These calculated values have been blurred a little, so none is exact.

Result for h-BN monolayer on a Sb(01-12) electrode, approximate r2SCAN+rVV10 level, unrelaxed interfacial cleavage energy: 0.09 J/m2.
For the metastable charge-state transition level (2+/1+) referenced to the VBM for a C substitutional on O next to an O-site vacancy in baddeleyite-type hafnium oxide, the approximate DFT-r2SCAN value is 1.51 eV.
Entry for Hf migration by the vacancy mechanism in Al2O3 (C2/m, θ-phase, on Al's site, paired with a vacancy of Al, charge -2): approximate DFT-HSE06 highest saddle-point energy for solute jumps = about 2.24 eV.
The short answer is that the approximate DFT-r2SCAN highest saddle-point energy for solute jumps for vacancy-mediated Ti diffusion on the In sublattice in zinc blende indium phosphide (-2 charge state) is about 1.66 eV.
This section concerns Hf on Y's site next to interstitial H in cubic Y2O3 (Ia-3), whose E_b (positive means attraction) for Fermi level at the host's own trapped hole's level in approximate DFT-HSE06 is about -0.22 eV.
Our approximate DFT-r2SCAN estimate of the work of separation with slabs frozen at the interface geometry for TaZr on amorphous HfO2 (remark: a learned potential made the glass) is about 3.4 J/m2.
As for a Pnna GeAsSe(001)/R-3m MgCN2(01-12) heterostructure, the electron barrier from MgCN2 into GeAsSe with approximate r2SCAN+rVV10 with HSE06 band edges comes out at about -3.01 eV.
